# Approximate values from a learned model for possibly hypothetical materials

Within ML-r²SCAN+D3, amorphous SiTeSe (atomic ratio Si:Te:Se = 14:75:11) (remark: a learned potential made the glass) is found to have a predicted gap without tail states of 1.08 eV. amorphous Si–Al–O–N (26.7 at.% Si, 10.9 at.% Al, 47.4 at.% O and 15 at.% N) was studied in ML-hybrid DFT (HSE06) (remark: a learned potential made the glass), where its predicted E_gap (incl. tail states) equals 4.85 eV. Within ML-hybrid DFT (HSE06), amorphous Al45La30Si17Ta8 oxide (remark: a learned potential made the glass) is found to have a predicted E_gap (incl. tail states) of 5.46 eV. amorphous Si–Sc–O–N (28.2 at.% Si, 8.4 at.% Sc, 52 at.% O and 11.4 at.% N) was studied in ML-DFT (r2SCAN) (remark: a learned potential made the glass), where its predicted E_gap (incl. tail states) equals 3.44 eV. Within ML-hybrid DFT (HSE06), amorphous GeSiAsSeS (atomic ratio Ge:Si:As:Se:S = 18:13:15:38:16) (remark: a learned potential made the glass) is found to have a predicted gap without tail states of 2.31 eV. amorphous SiAsS (atomic ratio Si:As:S = 2:13:85) was studied in ML-hybrid DFT (HSE06) (remark: a learned potential made the glass), where its predicted gap without tail states equals 3.06 eV. Within ML-hybrid DFT (HSE06), amorphous SiAsTe (atomic ratio Si:As:Te = 11:11:78) (remark: a learned potential made the glass) is found to have a predicted gap without tail states of 1.34 eV. Within ML-hybrid DFT (HSE06), a-Mg–Si–Te (39 at.% Mg, 55 at.% Si and 6 at.% Te) (remark: a learned potential made the glass) is found to have a predicted gap without tail states of 2.36 eV. Within ML-hybrid DFT (HSE06), amorphous GaSiAsTeS (atomic ratio Ga:Si:As:Te:S = 11:10:35:39:5) (remark: a learned potential made the glass) is found to have a predicted gap without tail states of 1.59 eV. Within ML-r²SCAN+D3, amorphous SiAsSe (atomic ratio Si:As:Se = 13:31:56) (remark: a learned potential made the glass) is found to have a predicted gap without tail states of 1.90 eV. amorphous Y–Al–Ti–O (20.9 at.% Y, 11.2 at.% Al, 6.6 at.% Ti and 61.3 at.% O) was studied in ML-DFT (r2SCAN) (remark: a learned potential made the glass), where its predicted E_gap (incl. tail states) equals 3.56 eV. Within ML-DFT (r2SCAN), amorphous Si–Ta–La–O (19.3 at.% Si, 10 at.% Ta, 2.9 at.% La and 67.8 at.% O) (remark: a learned potential made the glass) is found to have a predicted E_gap (incl. tail states) of 4.03 eV.